compound  symmetry  theory  result
NiMo10P4Ru  Imm2  ML-r2SCAN+rVV10  formation energy per atom -0.35 eV/atom
fluorine in tantalum at 800 K  -  ML-DFT (r2SCAN)  free energy of solute segregation to grain boundaries -1.38 eV